Machine-learning estimates, not calculations

4H-SiC [P63mc], gallium substituting for carbon next to magnesium on the silicon site
functional: ML-predicted HSE06
binding energy at E_F = the valence band's top: 1.97 eV

ZrSiO4 [I41/amd], beryllium on the zirconium site next to an yttrium atom occupying a zirconium site
functional: ML-estimated HSE06
binding energy (positive if they attract) (Be_Zr(+1) + Y_Zr(-1) → Be_Zr–Y_Zr(0)): 0.94 eV

ZnS [F-43m], Ti(i), q = +4, zinc-blende
functional: ML-r2SCAN
diffusion barrier: 1.92 eV

Ga2O3 [C2/m], vacancy-mediated Se diffusion, β-phase, on O's site, paired with a vacancy of O, charge 0
functional: ML-estimated r2SCAN
energy barrier for diffusion (excluding formation): 3.69 eV

α-quartz SiO2, F_i defect immediately neighbouring Na occupying one Si site
functional: ML-predicted HSE06
charge-conserving binding energy for Na_Si(+1) + F_i(+1) → Na_Si–F_i(+2): 1.81 eV

α-quartz GeO2 [P3121], Ge substituting for O beside Cd at a Ge site
functional: ML-HSE06
remark: shallow levels aren't counted
0/-1 ionization level above the VBM: 4.01 eV

diamond, Cl_C-S_C pair
functional: ML-predicted HSE06
remark: shallow levels aren't counted
+2/+1 thermodynamic level (from VBM): 1.52 eV

In0.5Ga0.5As, with In and Ga in alternate (001) planes (the real alloy is mostly random), interstitial Ti atom [+1]
functional: surrogate r2SCAN
migration barrier: 0.96 eV

TiSi2 [Fddd], C(Ti) diffusing via V(Ti), C54
functional: estimated r2SCAN
kinetic barrier to long-range diffusion: 3.36 eV

tetragonal SrTiO3, H at an interstitial site and substitutional P on the O site side by side
functional: surrogate HSE06
binding energy (positive if they attract) (Fermi level at the host's own trapped hole's level): 0.13 eV

zinc-blende GaAs, As atom at an interstitial site next to a Cl atom at an interstitial site
functional: ML-predicted HSE06
remark: shallow levels aren't counted
transition level above valence band (+2/+1): 0.33 eV

monoclinic ZrO2 [P21/c], S-on-O substitution in the first coordination shell of Ga substituting for Zr
functional: estimated HSE06
remark: shallow levels aren't counted
ε(+1/-1) above the valence band maximum: 2.23 eV

tetragonal rutile SnO2, N at an interstitial site paired with C occupying one O site at nearest-neighbour distance
functional: ML-HSE06
remark: shallow levels aren't counted
ε(+3/+1) above the valence band maximum: 2.04 eV

ZnSe [F-43m], La atom at an interstitial site carrying total charge +3, zinc-blende
functional: surrogate r2SCAN
migration energy: 1.27 eV

α-Al2O3, extra Be atom between lattice sites directly beside W on the Al sublattice
functional: estimated HSE06
remark: shallow levels aren't counted
(-2/-3) level measured from the valence band maximum: 7.85 eV

zinc-blende CdTe [F-43m], Ta on Cd's site next to interstitial vanadium (V, which isn't a vacancy)
functional: ML-estimated hybrid DFT (HSE06)
binding energy (positive if they attract) (Ta_Cd(+1) + vanadium_i(+1) → Ta_Cd–vanadium_i(+2)): -0.08 eV

wurtzite GaN, nearest-neighbor pair of interstitial potassium and yttrium on the gallium site
functional: ML-HSE06
binding energy (positive if they attract) (Y_Ga(0) + K_i(+1) → Y_Ga–K_i(+1)): 0.11 eV

diamond cubic Si [Fd-3m], Pd on Si's site next to interstitial Co
functional: surrogate HSE06
neutral complex dissociation energy: 1.2 eV

polar orthorhombic HfO2, La on Hf's site next to Si on O's site
functional: estimated HSE06
remark: shallow levels aren't counted
ε(+5/+3) measured down from the conduction band edge: 3.55 eV

hafnon, HfSiO4, one Ta atom in place of a host Hf atom next to Si substituting for O
functional: estimated HSE06
neutral-state association energy: 2.38 eV

crystalline InGaZnO4, with Ga and Zn ordered in rows, nearest-neighbour configuration of the Sn_Ga substitutional defect and substitutional Mg on the In site
functional: surrogate HSE06
binding energy of the pair in charge state 0: 0.36 eV

rhombohedral LaAlO3, Hf at a La site next to substitutional Mn on the Al sublattice
functional: ML-HSE06
remark: shallow levels aren't counted
E(+3/+2) − E_VBM: 0.71 eV

hexagonal La2O3 [P-3m1], copper atom occupying a lanthanum site paired with silicon at a lanthanum site
functional: ML-HSE06
remark: shallow levels aren't counted
ε(+2/+1) referenced to the valence band edge: 0.47 eV

WS2, Mo(i)^+3, bulk 2H
functional: surrogate HSE06
hopping barrier for long-range diffusion: 1.6 eV

diamond-cubic Ge, Bi substituting for Ge and Cu at an interstitial site on neighbouring sites
functional: estimated HSE06
remark: shallow levels aren't counted
+2/0 transition level relative to the CBM (downward): 0.14 eV

rutile (TiO2), nearest-neighbor pair of a Fe atom occupying a Ti site and Al replacing a Ti atom
functional: ML-estimated HSE06
binding energy associated with Al_Ti(-1) + Fe_Ti(-2) → Al_Ti–Fe_Ti(-3): -0.05 eV

periclase (MgO), complex of Cl replacing an O atom and a V_O vacancy
functional: ML-estimated HSE06
binding energy (positive if they attract) (Cl_O(+1) + v_O(+2) → Cl_O–v_O(+3)): -0.51 eV

bulk 2H-MoS2, interstitial K beside Ga at a Mo site
functional: ML-predicted HSE06
stabilization energy of the pair in Ga_Mo(-1) + K_i(+1) → Ga_Mo–K_i(0): 0.64 eV

wurtzite BeO, nearest-neighbor pair of a Co_i interstitial and a Br_O substitution
functional: surrogate HSE06
binding energy in the neutral charge state: 2.53 eV

AlN, interstitial B in charge state +1, wurtzite
functional: ML-predicted r2SCAN
hopping barrier for long-range diffusion: 1.24 eV

fluorite CaF2, complex of a Be_Ca substitution and a V_F vacancy
functional: estimated HSE06
remark: shallow levels aren't counted
transition level above valence band (0/-1): 8.07 eV

cuprite Cu2O, interstitial S atoms in charge state +2
functional: ML-estimated r2SCAN
migration enthalpy: 0.72 eV